Output of a DFT surrogate for real and hypothetical materials (not calculations)

ML-hybrid DFT (HSE06) run on Ta₂Hg₁₂Ru₄O₂₇ (No. 150) finished: electronic permittivity = 5.53
ML-DFT (r2SCAN) run on Ga₂AsP(110)–Ti₄P₃ interface finished: interface energy = 1.03 J/m²
ML-HSE06 + SOC run on InAlSb (50% In)/CdMgSe (50% Cd) heterojunction on GaSb(001) (remark: this method failed a lab check) finished: electron barrier from the first layer into the second = -0.63 eV
ML-DFT (r2SCAN) run on Na₆U₂Mo₄O₂₁ (No. 2) finished: static dielectric constant = 8.2
ML-hybrid DFT (HSE06) run on Cs3BaSr2Ta3O12 (P3m1) finished: predicted band gap = 4.98 eV
ML-r2SCAN with HSE06 band edges run on Mg2ZnSe2S (Cmc21), Al on Zn's site, in the growth that favours it most (remark: further charges may be stable) finished: formation energy with Fermi level in mid gap = -0.48 eV
ML-PBE0 run on BaGa2O4 (Pnma) finished: electronic permittivity = 3.91
ML-DFT (r2SCAN) run on YPdAs2 (P4/nmm) finished: resistivity at 300 K = 61 μΩ cm
ML-DFT (r2SCAN) run on Ir₅Be₆ (No. 65), (010) surface plane finished: adsorption energy of S by r2SCAN = -2.32 eV
ML-DFT (r2SCAN) run on BaLaGe₆ (No. 187) finished: predicted band gap = 0.00 eV
ML-r2SCAN+rVV10 with HSE06 band edges run on Zn(0001) on HfGeO4(001) (scheelite structure) finished: electron barrier = 1.32 eV
an ML model of the study of adsorption in HSE06+D4 (starting from r2SCAN's structures) run on Nb₂WMo (No. 123), (100) surface plane finished: adsorption energy of OH by HSE06+D4 = -2.00 eV
ML-DFT (r2SCAN) run on Na4ZnAlSi4O12Br (I-4), at 300 K finished: isotopically pure lattice thermal conductivity = 2.22 W/(m K)
ML-DFT (r2SCAN) run on magnesium dioxide (No. 99) finished: electronic permittivity by r2SCAN = 2.85
ML-r2SCAN+rVV10 with HSE06 band edges run on MgIn2Se3 (P3m1), Co on Mg's site (remark: further charges may be stable) finished: transition level above valence band (+1/0) = 0.05 eV
ML-r2SCAN+rVV10 with HSE06 band edges run on Ba₃V₂O₈(011̄2)/ZnO(112̄0) interface finished: valence offset (film less substrate) = -0.77 eV
ML-r2SCAN with HSE06 band edges run on CdTe(001)–TaV₂ interface (remark: this method failed a lab check) finished: electron barrier = 0.49 eV
ML-DFT (r2SCAN) run on Ga₃Se₄ (No. 4) finished: predicted band gap = 1.63 eV
ML-hybrid DFT (HSE06) run on CdZnS₂ (No. 8) finished: predicted band gap = 2.55 eV
ML-DFT (r2SCAN) run on ZrFeRuSn (No. 216) finished: shear modulus = 95 GPa
ML-r2SCAN+rVV10 with HSE06 band edges run on CuGaSe₂(110)/orthorhombic BaTiO₃(010) interface finished: valence offset (film less substrate) = 2.95 eV
ML-r2SCAN+rVV10 run on NaAgTe (No. 12), at a temperature of 300 K finished: isotopically pure lattice thermal conductivity = 0.55 W/(m K)
ML-DFT (r2SCAN) run on Mg2NiGa (F-43m) finished: shear modulus = 37.5 GPa
an ML model of a dielectric-dependent hybrid + SOC run on β-Al₁.₂₅In₀.₂₅Ga₀.₅O₃/β-(Al₀.₇₅Ga₀.₂₅)₂O₃ heterojunction on β-Ga₂O₃(001) (remark: this method failed a lab check) finished: electron barrier from the first layer into the second = 0.60 eV
ML-r2SCAN+rVV10 with HSE06 band edges run on Pd(001) in contact with Li-terminated LiAlO₂(101) (γ-LiAlO2 type) finished: electron barrier = 3.20 eV
ML-r2SCAN+rVV10 with HSE06 band edges run on Ge₃N₄(101̄0)/AlGaN₂(010) [wurtzite (10-10)] interface finished: valence offset (film less substrate) = 0.48 eV
ML-DFT (r2SCAN) run on amorphous Mg₂₂Ti₁₀.₆B₉.₇O₅₇.₇ (remark: a learned potential made the glass) finished: static dielectric constant = 12.1
ML-DFT (r2SCAN) run on La₂Pd₂Al (No. 15), (101̄) surface plane finished: surface energy = 1.03 J/m2
ML-r2SCAN with HSE06 band edges run on Na₂La₂In₈PbS₁₇ (No. 81), V_S defect (remark: further charges may be stable) finished: transition level above valence band (0/-1) = 2.27 eV
ML-DFT (r2SCAN) run on MgScCo₁₁AgSn₂₁ (No. 139) finished: plasma frequency = 2.58 eV
ML-DFT (r2SCAN) run on Y₃ZnSi₁₁PN₂₀ (No. 36) finished: formation energy = -1.30 eV/atom
ML-r2SCAN+rVV10 run on Tl(0001) in contact with ZnTiO₃(101̄4) (ilmenite type) (remark: this method failed a lab check) finished: work of separation = 0.52 J/m²